Values estimated by a neural network for possibly hypothetical materials

| Crystal | Method | Remark | Work of separation [J/m2] |
|---|---|---|---|
| V(110) on MoN(0001) (δ-MoN structure) | ML-r²SCAN+rVV10 | this method failed a lab check | 5.82 |
| Sn(100) on HfC(110) (rock salt structure) | ML-r²SCAN+rVV10 | this method failed a lab check | 2.75 |
| Ta(110) deposited on HfSi(111) | ML-r²SCAN+rVV10 | this method failed a lab check | 4.08 |
| Sn(100) deposited on OsO2(110) | ML-r²SCAN+rVV10 | this method failed a lab check | 1.83 |
| K(110) deposited on tetragonal zirconia-type ZrO2(001) | ML-r²SCAN+rVV10 | this method failed a lab check | 0.57 |
| Pd(111) deposited on baddeleyite-type HfO2(001) | ML-r²SCAN+rVV10 | this method failed a lab check | 1.43 |
| Ni(111) deposited on MoC(10−11) | ML-r²SCAN+rVV10 | this method failed a lab check | 4.10 |
| CoAl(110) on ZrC(110) (rock salt structure) | ML-r²SCAN+rVV10 | this method failed a lab check | 3.83 |
| Re(0001) on LaPO4(001) (monazite structure) | ML-r²SCAN+rVV10 | this method failed a lab check | 1.00 |
| Re(0001) deposited on TiB(210) | ML-r²SCAN+rVV10 | this method failed a lab check | 4.90 |
| Cu(111) on Ga2O3(01−12) (corundum structure) | ML-r²SCAN+rVV10 | this method failed a lab check | 1.42 |
| Pt3Sn(111) deposited on BaF2(111) | ML-r²SCAN+rVV10 | this method failed a lab check | 0.53 |